Approximate values from a learned model for materials that may not exist (not first-principles results)

| Formula | Symmetry | Method | Localised surface plasmon Q factor (−ε1/ε2) for 633 nm light |
|---|---|---|---|
| Sr2Fe3AgSb4 | P-4m2 | ML-DFT-r2SCAN | 0.0 |
| Zr2Pd3Ir | No. 194 | ML-DFT-r2SCAN | 0.0 |
| Y2Co3Zn5 | No. 72 | ML-DFT-r2SCAN | 0.4 |
| Hf3Cu3Ir2Rh4 | Fm-3 | ML-DFT-r2SCAN | 0.1 |
| AgW4Sn | No. 12 | ML-DFT-r2SCAN | 0.0 |
| Ag2Pd6Si | No. 189 | ML-DFT-r2SCAN | 0.4 |
| SrPt2Cd4 | P42/mnm | ML-DFT-r2SCAN | 0.5 |
| ZrLa11Zn | No. 12 | ML-DFT-r2SCAN | 0.7 |
| Mn3NiZn4 | No. 123 | ML-DFT-r2SCAN | 0.3 |
| Os2Pt | I4/mmm | ML-DFT-r2SCAN | 0.3 |
| CaNiPdAs2 | No. 129 | ML-DFT-r2SCAN | 0.7 |
| Au2TiAl | No. 225 | ML-DFT-r2SCAN | 0.0 |
| Rh4AgAs | No. 12 | ML-DFT-r2SCAN | 0.4 |
| YSc6Ta2Si2Pb3 | No. 99 | ML-DFT-r2SCAN | 0.0 |
| K2Y4C6Te5 | No. 164 | ML-DFT-r2SCAN | 0.0 |
| TiV4W5 | No. 123 | ML-DFT-r2SCAN | 0.0 |